Ba6PdS5 (C2/m) by ML-r2SCAN and r2SCAN+rVV10 => electronic permittivity 5.23
AlSeBr (P63mc), Se migration by the interstitial mechanism, charge: 1, path: the easiest by ML-r2SCAN+rVV10 on a learned potential's paths => migration barrier 0.38 eV
Ti5PdGe2 (I4/mcm), (001) surface by ML-RPBE => adsorption energy of H by RPBE -0.84 eV
V4IrRh7S16 (P4/mmm) by ML-r2SCAN => energy of formation -0.76 eV per atom
melt-quenched amorphous Co55Fe39B6 by ML-r2SCAN (remark: a learned potential made the glass; the modulus is about 15% above a fully relaxed glass's) => Young's modulus 158 GPa
Bi2MgHfO6 (R3) by ML-r2SCAN (remark: without LO-TO splitting) => top optical phonon 679 cm⁻¹
amorphous SiO2/HfO2 with an oxide layer of 50% Lu and 50% Zr by ML-r2SCAN (remark: a learned potential made the glass; this method failed a lab check; the HfO2 is largely crystalline) => threshold shift -0.143 V
arsenic (R-3m), Mg in dilute solid solution by ML-r2SCAN+rVV10 => heat of solution from its element -0.22 eV
hexagonal close-packed Lu(0001) on top of rhombohedral FeBO3(0001) by ML-r2SCAN+rVV10 (remark: this method failed a lab check) => work of separation 4.05 J/m²
Sr6SeS5 (C2/m), Sr vacancy, in the growth that favours it most by ML-r2SCAN+rVV10 with HSE06 band edges (remark: further charges may be stable) => formation energy with Fermi level in mid gap 1.41 eV
Hf3SnO8 (P1) by ML-evGW0 => estimated band gap 6.07 eV
Na2Sr2(O2)3 (I213), (301) surface by ML-r2SCAN => ionization potential 3.32 eV
CrMoF6 (R-3) by ML-r2SCAN+U => estimated band gap 3.20 eV
hexagonal SrAgP(0001) with a rhombohedral Th3N4(0001) overlayer by ML-r2SCAN+rVV10 with HSE06 band edges => valence offset (film less substrate) -2.17 eV
ScZrCu3 (C2/m), (100) surface by ML-r2SCAN => adsorption energy of CO by r2SCAN -2.52 eV
Y6Zn3SnH4N6 (P4/nmm) by ML-r2SCAN => bulk modulus 109 GPa